Estimates for ideal, clean interfaces

When a film of Ba(110) on orthorhombic perovskite-type YAlO3(100) is calculated with ML-r²SCAN+rVV10 (remark: this method failed a lab check: a work of adhesion's change between two substrates), the W_sep is 0.9 J/m^2.
We ran ML-r²SCAN+rVV10 on tetragonal Ni2B(101) on orthorhombic Ag3PS4(010) (remark: this method failed a lab check: work of separation) and found that its W_sep is 1.7 J/m^2.
We ran ML-r²SCAN+rVV10 on Pa-3 CuS2(110) on Fm-3m LiF(100) (remark: this method failed a lab check: work of separation) and found that its W_sep is 0.2 J/m^2.
We ran ML-r²SCAN+rVV10 on δ-Ni2Si(100) on triclinic Ca2V2O7(101) (remark: this method failed a lab check: work of separation) and found that its W_sep is 1.3 J/m^2.
When tetragonal Ta3B2(100) on β-WP2(010) is calculated with ML-r²SCAN+rVV10, the W_sep is 3.7 J/m^2.
We ran ML-r²SCAN+rVV10 on D03 LaMg3(110) on hexagonal V2AlC(0001) and found that its W_sep is 3 J/m^2.
When cubic BeSe(110) on zinc-blende AlSb(110) is calculated with ML-r²SCAN+rVV10, the W_sep is 0.2 J/m^2.
We ran ML-r²SCAN+rVV10 on Au(111) on TiB(210) (FeB structure) (remark: this method has passed no lab check, and failed one on pairs that react) and found that its W_sep is 2.9 J/m^2.
When a film of Pd(001) on wurtzite-type BeO(10−10) is calculated with ML-r²SCAN+rVV10 (remark: this method failed a lab check: a work of adhesion's change between two substrates), the W_sep is 0.9 J/m^2.
When hexagonal Ti5Si3(10-11) on tetragonal WSi2(101) is calculated with ML-r²SCAN+rVV10, the W_sep is 3.7 J/m^2.
We ran ML-r²SCAN+rVV10 on trigonal Ta2C(10-10) on α-Cr2O3(10-11) (remark: this method failed a lab check: work of separation) and found that its W_sep is 3.8 J/m^2.
When I4/mcm TiSb2(110) on Fm-3m BaO(100) is calculated with ML-r²SCAN+rVV10 (remark: this method failed a lab check: work of separation), the W_sep is 0.6 J/m^2.
When cubic CoSi(110) on cation-ordered rock-salt Li3NbO4(110) is calculated with ML-r²SCAN+rVV10 (remark: this method failed a lab check: work of separation), the W_sep is 1.2 J/m^2.
When δ-Ni2Si(100) on rhombohedral RbDyO2(10-14) is calculated with ML-r²SCAN+rVV10 (remark: this method failed a lab check: work of separation), the W_sep is 1.6 J/m^2.
When bcc Mo(110) on tetragonal Hf2Si(101) is calculated with ML-r²SCAN+rVV10, the W_sep is 4.1 J/m^2.
We ran ML-r²SCAN+rVV10 on Zr(0001) on ZrO2(210) (polar orthorhombic hafnia structure) (remark: this method failed a lab check: a work of adhesion's change between two substrates) and found that its W_sep is 2.2 J/m^2.